Machine-learning estimates, not calculations

body-centered tetragonal In (101)/rhombohedral Ca₂AsI (0001) interface
functional: ML-r2SCAN+rVV10
remark: this method failed a lab check: work of separation
interface separation energy: 0.2 J m⁻²